# Properties predicted by machine learning for known or invented materials

ML-r²SCAN with HSE06's shift gives amorphous B22.9Si19.5O25.9N31.7 (remark: a learned potential made the glass; this method failed a lab check) an estimated Tauc gap of 4.79 eV.
ML-DFT-HSE06 predicts that Dy3(SeO3)4F (P63mc, hexagonal) (remark: 4f levels left out) has an estimated band gap of 5.80 eV.
ML-DFT-r2SCAN gives Mn5Pd2 (R-3m, rhombohedral) a shear modulus of 52 GPa.
ML-r²SCAN with HSE06's shift gives amorphous Hf26.3Zr4.7Si2.3O66.7 (remark: a learned potential made the glass; this method failed a lab check) an estimated Tauc gap of 5.41 eV.
ML-HSE06 + SOC gives the junction between In0.9375Ga0.0625As and AlAs, pseudomorphic on In0.81Al0.19As(001) (remark: this method failed a lab check) a hole barrier from the first layer into the second of 0.31 eV.
ML-r²SCAN+rVV10 gives Cu2FeInSe4 (P-1, triclinic) (remark: without LO-TO splitting) a highest zone-center phonon frequency of 257 cm-1.
ML-r²SCAN with HSE06 band edges gives Nd on Mg's site in Mg2PN3 (Cmc21) (remark: further charges may be stable; 4f levels left out) a transition level above valence band (+1/0) of 4.05 eV.
ML-r²SCAN+rVV10 gives a film of orthorhombic CaSnO3(001) on cubic BN(110) (remark: this method failed a lab check) a work of separation of 2.10 J/m².
ML-r²SCAN+rVV10 predicts that GaRuAt6 (P1, triclinic) has a hole mass of 2.16 m_e.
ML-HSE06+D3 gives TlRh5S8 (Pmc21, orthorhombic) (remark: without LO-TO splitting) a highest zone-center phonon frequency of 432 cm-1.
ML-DFT-r2SCAN predicts that a dilute Se solute in Ta (Im-3m) has a heat of solution from its element of 0.08 eV.
ML-DFT-HSE06 gives Mg3Cr7Si4AsH13O17 (P21/m, monoclinic) an estimated band gap of 3.31 eV.
ML-r²SCAN with HSE06 band edges predicts that a S vacancy (VS) in Er3OS2F3 (I4/mcm, tetragonal) (remark: further charges may be stable; 4f levels left out) has a transition level above valence band (+1/0) of 2.56 eV.
ML-DFT-r2SCAN gives LaPt3AuB (P6/mmm) a bulk modulus of 171 GPa.
ML-DFT-HSE06 gives Cs2Zn2(UO4)3 (P213, cubic) a static dielectric constant of 12.9.
ML-r²SCAN with HSE06 band edges gives the Cd2SeTe(001)/Mo3Ga interface (remark: this method failed a lab check) an electron barrier of 0.10 eV.